Estimates, from a fitted model

ML-estimated band gap [eV]:
K3NaSi0.3Sn2.7Se8, 2.16
LiGaTe2O8, 3.69
silver lithium rhodium oxide (Ag0.4Li0.6RhO2), 1.85
K2Nb4Se4O19, 3.61
europium sulfide (Eu4S7), 1.60
Na2Te0.9S0.1 (Fm-3m), 2.24
ZnIn2Se6Pd, 1.39
cobalt nickel fluoride (Co0.3Ni0.7F2), 5.29
Ge2Hg6O7, 2.24
InHg4As3.56Br2.44, 1.58
cadmium iridium oxide (Cd2Ir2O7), 0.07
Na5OsO6, 0.94
beryllium zinc oxide (Be0.84Zn0.16O), 8.01
Sr2BiTaO1.8S4.2, 1.48
lead strontium sulfide (Pb0.2Sr0.8S), 2.49
cobalt chromium bismuth telluride (CoCr1.8Bi0.2Te4), 0.14